Within ML-r2SCAN, cubic HgPdAs (I-43m) is found to have a volume-normalized absorption cross section of a small nanosphere in water (700–1350 nm) of 6.53 μm²/μm³. orthorhombic Pt4Ni3 (Immm) was studied in ML-r2SCAN, where its B/G equals 2.54. Within ML-HSE06 + spin-orbit coupling, Cd0.875Mg0.125S0.8125Se0.1875/ZnSe0.375Te0.625 on ZnTe(001) is found to have an estimated E_g(second layer) of 1.69 eV. Within ML-HSE06, orthorhombic TaZrSbSeO8 (Pbcm) is found to have a Δn of 0.124. Hf2Si on Ge(110) was studied in ML-r2SCAN with HSE06 band edges (remark: this method failed a lab check), where its E_F − E_v at the interface equals 0.15 eV. A (001)-oriented surface of orthorhombic Pd2Ta (Cmcm) was studied in ML-r2SCAN, where its azimuthally averaged tensile surface stress equals 2.73 N/m. orthorhombic MgPtNb2 (Pmmm) was studied in ML-r2SCAN, where its C11 equals 236 GPa. Within ML-r2SCAN, monoclinic Cd4B6O12Te (C2/c) is found to have a dE_g/dP of 60 meV/GPa. Within ML-r2SCAN, tetragonal Au3Ag2Cu (P4/mmm) is found to have a ρλ along the most favorable axis of 9.0 ×10⁻¹⁶ Ω m². Within ML-r2SCAN, monoclinic ZnPt3Pd (P21/m) is found to have a solar absorptance α_s (opaque) of 30.3 %. Within ML-r2SCAN+U, tetragonal V3Zn2Ag2YO12 (I41/acd) is found to have a zero-point energy (ZPE) of 65.4 meV/atom. cubic Zn2KH5 (P4132) was studied in ML-r2SCAN shifted to the HSE06 gap, where its photon energy at which the direct absorption coefficient reaches 10 μm⁻¹ equals 5.31 eV.